ML-r2SCAN gives In<sub>3</sub>HgN (space group Cmcm) a density of states at the Fermi level of 0.239 per eV per atom.
ML-r2SCAN predicts that Li<sub>4</sub>La<sub>3</sub>Ge<sub>4</sub> (space group Immm) has a density of states at the Fermi level of 0.289 per eV per atom.